Output of a DFT surrogate for real and hypothetical materials (not calculations)

K$_{2}$Cr$_{4}$Te$_{3}$O$_{19}$(001) slab in C2/m, #12; ML-DFT (r2SCAN); VBM depth below vacuum 6.35 eV
Mg15BAsS15 in R3m, (11-20) surface; ML-DFT (r2SCAN); VBM depth below vacuum 5.20 eV
K2HgSnS4 in I-42m, (110) surface; ML-DFT (r2SCAN); VBM depth below vacuum 3.91 eV
yttrium nitrate(22-43) slab in R3, #146; ML-DFT (r2SCAN); VBM depth below vacuum 7.95 eV
LaScO$_{2}$Se(010) slab in Cmcm, #63; ML-DFT (r2SCAN); VBM depth below vacuum 6.18 eV
K$_{3}$AsO$_{4}$(10-1) slab in P2/c, #13; ML-DFT (r2SCAN); VBM depth below vacuum 4.35 eV
FeSbTe in P21/c, (010) surface; ML-DFT (r2SCAN); VBM depth below vacuum 4.78 eV
FrTa(PO4)2 in C2/m, (310) surface; ML-DFT (r2SCAN); VBM depth below vacuum 7.12 eV
NaReO$_{2}$F$_{4}$(001) slab in P-42$_{1}$m, #113; ML-r²SCAN+rVV10; VBM depth below vacuum 9.05 eV
Ca$_{2}$MgN$_{2}$(110) slab in I4/mmm, #139; ML-DFT (r2SCAN); VBM depth below vacuum 3.34 eV
SrMg$_{3}$Si$_{4}$Se$_{3}$O$_{18}$(1-10) slab in P1, #1; ML-r²SCAN+U; VBM depth below vacuum 6.62 eV
RbV$_{3}$O$_{8}$(001) slab in P2$_{1}$/c, #14; ML-DFT (r2SCAN); VBM depth below vacuum 6.45 eV
BaZnSe2 in R-3m, (11-20) surface; ML-r²SCAN+rVV10; VBM depth below vacuum 4.79 eV
CsCa$_{2}$I$_{5}$(100) slab in Cmmm, #65; ML-r²SCAN+rVV10; VBM depth below vacuum 6.34 eV
NaYUS$_{4}$(011) slab in Imma, #74; ML-DFT (r2SCAN); VBM depth below vacuum 3.83 eV
Sr$_{2}$LaMoO$_{5}$P(110) slab in Cmc2$_{1}$, #36; ML-DFT (r2SCAN); VBM depth below vacuum 3.44 eV